Surrogate-model predictions

We ran ML-r²SCAN+rVV10 on P63/mmc Hf(0001) on P212121 Ag2SiO3(001) (remark: this method failed a lab check: work of separation) and found that its work of separation is 3.99 J/m². We ran ML-r²SCAN+rVV10 on Pnnm Ti₂Se (100) with a Pm3̄m CoGa (111) overlayer and found that its work of separation is 3.92 J/m². When I-42d CdSiAs2(110) on P-3m1 CaMg2N2(10-11) is calculated with ML-r²SCAN+rVV10, the work of separation is 0.85 J/m². When C2/m Ni₃Sn₄ (001) with a Pm3̄m LiTl (110) overlayer is calculated with ML-r²SCAN+rVV10, the work of separation is 1.39 J/m². When I4/mcm Co2B(101) on P-6m2 WC(11-20) is calculated with ML-r²SCAN+rVV10, the work of separation is 4.4 J/m². When Cc Ga₂Se₃ (010) with a P6₃/mcm Hf₅Si₃ (101̄0) overlayer is calculated with ML-r²SCAN+rVV10 (remark: this method failed a lab check: work of separation), the work of separation is 2.47 J/m². We ran ML-r²SCAN+rVV10 on P6₃mc ZnO (112̄0) with a Cmc2₁ Ge₂ON₂ (110) overlayer and found that its work of separation is 2.27 J/m². When Fm3̄m Th (100) with a P2₁3 PtAl (110) overlayer is calculated with ML-r²SCAN+rVV10, the work of separation is 3.57 J/m². We ran ML-r²SCAN+rVV10 on P3̄m1 Nd₂O₂S (0001) with a Fd3̄m ZnAl₂S₄ (111) overlayer and found that its work of separation is 1.19 J/m². When I4₁/amd Mo₂N (101) with a R3̄m PtCoO₂ (0001) overlayer is calculated with ML-r²SCAN+rVV10, the work of separation is 6.37 J/m². We ran ML-r²SCAN+rVV10 on I4̄2d CuPN₂ (101) with a Fm3̄m NaCl (100) overlayer and found that its work of separation is 0.67 J/m². We ran ML-r²SCAN+rVV10 on Pnma Ca₂Sn (100) with a Fm3̄m Cu (110) overlayer (remark: this method failed a lab check: work of separation) and found that its work of separation is 1.82 J/m².